Machine-learning estimates, not calculations

With estimated HSE06, we obtain for mobile interstitial Au [-1] in SiC (3C) a migration barrier of 1.88 eV.